Formula, Space group, Case, Functional, Remark, Result
Sr₅Sb₂O₂ (1 1 8) surface, #123, -, ML-r2SCAN+rVV10, -, ionization potential 2.54 eV
rutile IrO₂(100)/post-perovskite CaPtO₃(011), -, -, ML-r2SCAN+rVV10 with HSE06 band edges, this method failed a lab check, electron barrier 1.98 eV
CeSrAs₂, #166, -, ML-HSE06, -, predicted band gap 1.15 eV
As₀.₄₂Se₀.₂₅Ge₀.₂₃Sb₀.₁ glass, -, -, ML-r2SCAN+rVV10, a learned potential made the glass, Young's modulus 30.7 GPa
Ni₄Co₅Al₃Hf₂ (1 1 2) surface, #12, -, an ML model of the study of adsorption in HSE06+D4 (starting from r2SCAN's structures), -, adsorption energy of CO by HSE06+D4 -2.44 eV
hafnium metal, #194, dilute Bi dopant, ML-r²SCAN, -, heat of solution from its element -0.21 eV
Co₂TiAg₃, #99, "silver vacancy migration, path: the easiest", ML-r2SCAN on a learned potential's paths, -, migration barrier 0.31 eV
As₀.₅₁S₀.₂₅Se₀.₂₄ glass, -, -, ML-r2SCAN with HSE06's shift, a learned potential made the glass; this method failed a lab check, predicted Tauc gap 1.60 eV